# Surrogate-model predictions for possibly hypothetical materials

formula  symmetry  case  method  remark  result
AuPdIn2Li2  C2/m  -  ML-r2SCAN meta-GGA  -  formation energy -0.5 eV per atom
hexagonal ScAl3C3(0001)/hexagonal InN(11-20) heterojunction  -  -  ML-r²SCAN+rVV10 with HSE06 band edges  -  valence offset (film less substrate) 1.4 eV
B-doped Au at 600 K  -  -  ML-r2SCAN meta-GGA  -  free energy of segregation to grain boundaries -0.2 eV
Ni2CoCr  Cmcm  -  ML-r2SCAN meta-GGA  -  formation energy 0.1 eV per atom
amorphous Al47Ta40Mg13 oxynitride with 40% N  -  -  an ML model of a learned potential  -  density 5.6 g/cm³
GaNi3Sb  P-6m2  (11-20) face  an ML model of the study of adsorption in HSE06+D4 (starting from r²SCAN's structures)  -  adsorption energy of CO by HSE06+D4 -2.0 eV
In2Sc3S5F45  P21/c  -  ML-r²SCAN+rVV10  -  predicted band gap 5.8 eV
InTi5C4  Pmmn  -  ML-r2SCAN meta-GGA  -  shear modulus 128 GPa
UMn2S4  P4122  at 300 K  ML-r2SCAN meta-GGA  -  isotopically pure lattice thermal conductivity 3.0 W/(m K)
Mg11Sc4Si  P-6m2  -  ML-r2SCAN meta-GGA  -  predicted band gap 0.0 eV
Pt2Ti3La  P6/mmm  (30-31) face  ML-r2SCAN meta-GGA  -  work function 3.4 eV
YF3(001) (β-YF3 type)/Cu3Au(111) interface  -  -  ML-r²SCAN+rVV10 with HSE06 band edges  -  electron barrier 4.6 eV
Li2B24C  P-4n2  (100) face  ML-r2SCAN meta-GGA  -  surface energy 2.6 J/m²
URa3O6  P21/c  -  ML-r2SCAN meta-GGA  -  electronic permittivity 4.0
cubic TiW(110) [bcc (110)] contact on tetragonal Ba2TiO4(001)  -  -  ML-r²SCAN+rVV10 with HSE06 band edges  this method failed a lab check  electron barrier -0.1 eV
interface of KTa0.75Sb0.25O3 with LaSc0.5Lu0.5O3 on Ba0.5Pb0.5TiO3(001)  -  -  an ML model of a dielectric-dependent hybrid+SOC  this method failed a lab check  hole barrier from the first layer into the second -0.8 eV